The numbers that follow are not calculations or measurements: all are machine-learned estimates of what the specified method would give. Some random noise has been added.

Question: For the first-neighbour pair formed by Ta on the Si sublattice and Cl at an interstitial site in 3C-SiC, what is the pair binding energy (energy of the isolated neutral defects minus that of the neutral pair) in ML-predicted HSE06? Answer: about 2.25 eV.
For interstitial Co at the interface between ScRh3 and Si(001) (remark: an idealized interface), the segregation energy per atom (most stable interface position minus a position inside the semiconductor) expected from ML-predicted r2SCAN is about -1.9 eV.
According to ML-predicted HSE06, the trap binding energy (last interstitial only, all species neutral, positive if trapped) for germanium containing Al at an interstitial site attached to a vacancy whose nearest neighbours include two Sb equals 4.3 eV.
For Se at a site normally held by Ge paired with the Na_Si substitutional defect at nearest-neighbour distance in SiGe, the pair binding strength (energy by which the neutral pair lies below its separate neutral constituents) expected from ML-predicted HSE06 is 2.95 eV.
In ML-predicted HSE06, the binding energy (cost of moving the two defects far apart, all species neutral) associated with the Sr_Ge substitutional defect next to substitutional vanadium on the Si site in SiGe, ordered as zinc blende (the real alloy is random) is 2.95 eV.
The ML-predicted r2SCAN result for the best-site segregation energy (interface minus semiconductor interior) of the Co_i defect sitting between the NbIr (relaxed from COD 2310164) film and the Si(110) surface (remark: an idealized interface) is about -2.08 eV.
Based on ML-predicted r2SCAN, the impurity-modified work of separation for Al3Sc(111) on C49-type TiSi2(001) with 4.2e14 Mg atoms per square centimetre where the two meet (remark: not checked against measurements) is estimated at 1.4 J/m².
The ML-predicted r2SCAN result for the segregation energy (energy change on moving the dopant from inside the semiconductor to its most stable interface site) of one Na atom in an interstitial position placed at the Zr2Si-on-Si(111) interface (remark: an idealized interface) is about -1.1 eV.
According to ML-predicted HSE06, the cluster binding energy (isolated neutral vacancy and dopants minus the neutral cluster) for the SnMgV cluster in Ge equals 2.43 eV.
The ML-predicted r2SCAN+rVV10 result for the relaxed separation work of the interface between Pb(111) and rock salt-type NaCl(110) containing 6.4e14 N atoms per square centimetre (remark: this method failed a lab check: a work of adhesion's change between two substrates) is 0.15 J/m2.
For the solute segregation energy (energy with the dopant at its preferred interface site less that with it in the semiconductor) for a single Sn atom replacing Si at the plane of contact between Ni3Ge and Si(110) (remark: an idealized interface), the ML-predicted r2SCAN value is -0.5 eV.
Here the complex binding energy (sum of the two neutral formation energies minus that of the neutral pair) for the nearest-neighbour configuration of one Zr atom in an interstitial position and the S_i defect in zinc-blende ZnTe is given by ML-predicted HSE06 as 2.3 eV.
The ML-predicted r2SCAN value of the solute segregation energy (energy with the dopant at its preferred interface site less that with it in the semiconductor) for interstitial Ni where YIr meets Si(001) (remark: an idealized interface) is about -1.96 eV.
ML-predicted r2SCAN puts the dopant segregation energy for the vanadium interstitial at the Si(111) face beneath a layer of Hf3Si2 (U3Si2 type) (remark: an idealized interface) at about -2.3 eV.
The ML-predicted r2SCAN+rVV10 number for the work of separation (relaxed, with the impurity staying on whichever surface gives the lower energy) of Mg(0001) on TiB(101) (FeB structure) with O at a coverage of 0.15 ML where the two meet (remark: this method has passed no lab check, and failed one on pairs that react) is 2.3 J/m2.
Property: defect-pair binding energy; system: Sb on a host lattice site and a substitutional Be atom on neighbouring sites in silicon (remark: all defects neutral); ML-predicted HSE06 value: 2.2 eV.
With exchange and correlation described by ML-predicted HSE06, the binding energy for substitutional Cl on the C site and the Ni interstitial side by side in C (remark: all defects neutral) is 3.39 eV.
